## 1L-GaS/ZrC (100)
ML-r2SCAN+rVV10 results
work of separation without relaxation: 0.50 J/m^2

## 1L-TiS3/Pb (111)
ML-r2SCAN+rVV10 results
work of separation without relaxation: 0.50 J/m^2

## 1L-PdS2/NbC (100)
ML-r2SCAN+rVV10 results
work of separation without relaxation: 0.99 J/m^2

## 1L-ZrS3/TiSe2
ML-r2SCAN+rVV10 results
work of separation without relaxation: 0.28 J/m^2

## 1L-SnSe2/Ir (100)
ML-r2SCAN+rVV10 results
work of separation without relaxation: 4.84 J/m^2

## 1L-GeS/Au (100)
ML-r2SCAN+rVV10 results
work of separation without relaxation: 0.98 J/m^2

## monolayer ZrNCl on CuZn(110)
ML-r2SCAN+rVV10 results
work of separation without relaxation: 0.28 J/m^2

## 1L-WSSe (S side down)/Zn (10-10)
ML-r2SCAN+rVV10 results
work of separation without relaxation: 0.42 J/m^2

## 1L-WSe2/Zn (0001)
ML-r2SCAN+rVV10 results
work of separation without relaxation: 0.43 J/m^2

## 1L-HfSe2/PtTe
ML-r2SCAN+rVV10 results
work of separation without relaxation: 0.29 J/m^2

## 1L-SnSe/ZrSiSe
ML-r2SCAN+rVV10 results
work of separation without relaxation: 0.38 J/m^2

## 1L-ZrS2/1T-TaS2
ML-r2SCAN+rVV10 results
work of separation without relaxation: 0.25 J/m^2

## monolayer WSe2 on Au(111)
ML-r2SCAN+rVV10 results
work of separation without relaxation: 0.62 J/m^2

## 1L-SnSe/PdBi2
ML-r2SCAN+rVV10 results
work of separation without relaxation: 0.46 J/m^2

## 1L-BiOCl/Ru (11-20)
ML-r2SCAN+rVV10 results
work of separation without relaxation: 0.87 J/m^2

## 1L-BiOCl/NbS2
ML-r2SCAN+rVV10 results
work of separation without relaxation: 0.22 J/m^2

## 1L-PbI2/NbS2
ML-r2SCAN+rVV10 results
work of separation without relaxation: 0.20 J/m^2

## monolayer MoSi2N4 on Cd(0001)
ML-r2SCAN+rVV10 results
work of separation without relaxation: 0.35 J/m^2

## 1L-MoTe2/Pb (111)
ML-r2SCAN+rVV10 results
work of separation without relaxation: 0.43 J/m^2

## 1L-MoSi2N4/PdBi2
ML-r2SCAN+rVV10 results
work of separation without relaxation: 0.31 J/m^2

## 1L-h-BN/NbSe2
ML-r2SCAN+rVV10 results
work of separation without relaxation: 0.27 J/m^2

## 1L-WSi2N4/TiC (100)
ML-r2SCAN+rVV10 results
work of separation without relaxation: 0.40 J/m^2

## 1L-BiOCl/IrO2 (110)
ML-r2SCAN+rVV10 results
work of separation without relaxation: 0.82 J/m^2

## monolayer WSSe (Se side down) on TaN(110)
ML-r2SCAN+rVV10 results
work of separation without relaxation: 1.15 J/m^2

## 1L-MoTe2/TaSe2
ML-r2SCAN+rVV10 results
work of separation without relaxation: 0.34 J/m^2

## 1L-MoSe2/CoSi2 (111)
ML-r2SCAN+rVV10 results
work of separation without relaxation: 0.40 J/m^2

## 1L-MoSe2/Ca2N
ML-r2SCAN+rVV10 results
work of separation without relaxation: 1.55 J/m^2

## 1L-MoSe2/Fe (110)
ML-r2SCAN+rVV10 results
work of separation without relaxation: 1.38 J/m^2

## 1L-MoSe2/NiSi2 (111)
ML-r2SCAN+rVV10 results
work of separation without relaxation: 0.39 J/m^2

## 1L-BiOCl/Sn (100)
ML-r2SCAN+rVV10 results
work of separation without relaxation: 0.27 J/m^2

## monolayer Bi2Se3 on Ag(110)
ML-r2SCAN+rVV10 results
work of separation without relaxation: 0.84 J/m^2

## 1L-WS2/NiSi2 (111)
ML-r2SCAN+rVV10 results
work of separation without relaxation: 0.35 J/m^2